VIr on Si(111) by ML-r²SCAN with HSE06 band edges (remark: this method failed a lab check) → electron Schottky barrier 0.61 eV
Zr2Si on AlGaN2(000-1) by ML-r²SCAN with HSE06 band edges (remark: this method failed a lab check) → electron Schottky barrier 1.62 eV
ReSi on 6H-SiC(0001) by ML-r²SCAN with HSE06 band edges (remark: this method failed a lab check) → electron Schottky barrier 1.03 eV
V2AlC on GaN(10-10) by ML-r²SCAN with HSE06 band edges (remark: this method failed a lab check) → electron Schottky barrier 0.73 eV
Pt3In on GaN(0001) by ML-r²SCAN with HSE06 band edges (remark: this method failed a lab check) → electron Schottky barrier 1.45 eV
ScAg on InAs(110) by ML-r²SCAN with HSE06 band edges (remark: this method failed a lab check) → electron Schottky barrier -0.56 eV
YIn3 on ZnSe(110) by ML-r²SCAN with HSE06 band edges (remark: this method failed a lab check) → electron Schottky barrier 0.58 eV
ZrGe on 6H-SiC(0001) by ML-r²SCAN with HSE06 band edges (remark: this method failed a lab check) → electron Schottky barrier 0.96 eV